amorphous SnInAsS (atomic ratio Sn:In:As:S = 13:7:20:60) by ML-r²SCAN with HSE06's shift (remark: a learned potential made the glass; this method failed a lab check) -> predicted E$_g$ (Tauc) 1.68 eV
amorphous Ti$_{25.3}$Hf$_8$O$_{66.7}$ by ML-r²SCAN with HSE06's shift (remark: a learned potential made the glass; this method failed a lab check) -> predicted E$_g$ (Tauc) 4.08 eV